Crystal & Symmetry & Functional & Result \\
\hline
LaScZr2Sb2 & P-6m2 & ML-DFT (r2SCAN) & reflectance (λ = 450 nm) 42.5 % \\
InHTe & P6̄m2, #187 & ML-DFT (r2SCAN) & effective mass of electrons in the (001) plane 0.157 m_0 \\